These calculated values have been blurred a little, so none is exact

| crystal | space group | case | theory | remark | result |
|---|---|---|---|---|---|
| HfSiO4 | I41/amd | complex of a La atom occupying a Hf site and a vacancy on the O site | approximate HSE06 | - | reaction energy gain for La_Hf(-1) + v_O(-2) → La_Hf–v_O(-3) -0.42 eV |
| Hf0.5Zr0.5O2 in hafnia's polar orthorhombic form, with Hf and Zr in alternate (001) planes | - | complex of an Al_Hf substitution and a W atom occupying a Hf site | approximate HSE06 | - | charge-neutral pair binding energy 3.27 eV |
| m-HfO2 | - | complex of Sr occupying one Hf site and the O vacancy at nearest-neighbour separation | approximate HSE06 | the host may rearrange around Sr_Hf–v_O(+2); a lower state of Sr_Hf–v_O(+2) may be missing; the host may rearrange around Sr_Hf(0) | fixed-charge binding energy (q = +2) 1.33 eV |
| β-Si3N4 | - | C_Si substitutional defect directly beside interstitial O | approximate HSE06 | some electrons of C_Si–O_i(-6) may be the host's own; C_Si–O_i(-6) may not be converged; C_Si–O_i can rearrange into a lower defect; C_Si(-4) can rearrange into a lower defect; some electrons of C_Si(-4) may be the host's own; C_Si(-4) may not be converged; the host may rearrange around O_i(-2) | stabilization energy of the pair in C_Si(-4) + O_i(-2) → C_Si–O_i(-6) -1.74 eV |